# ML estimates for possibly hypothetical materials

Ge35H24N2O14Sb2 [P-1] by ML-r2SCAN+rVV10 → CBM effective mass 1.28 mₑ